Values estimated by a neural network

With an ML model of a dielectric-dependent hybrid with spin–orbit coupling, we obtain for KNb0.5Sb0.5O3/K0.5Ag0.5NbO3 on KTaO3(001) (remark: this method failed a lab check) a hole barrier from the first layer into the second of -0.70 eV.